| Formula | Space group | Method | Index of refraction |
|---|---|---|---|
| Ag2ZrSe3 | P1 | ML-r2SCAN and r2SCAN+rVV10 | 3.27 |
| manganotantalite (manganese tantalate) | - | ML-DFT-HSE06 | 2.11 |